* amorphous Co0.79Ta0.21 alloy: ML-r2SCAN (remark: a learned potential made the glass) energy of formation 0.06 eV per atom
* UK2GeS4 in #10: ML-r²SCAN+rVV10 effective mass of electrons 6.6 m0